tetragonal MoLuCrO6 [P42nm]
functional: ML-r²SCAN+U
shear modulus: 95 GPa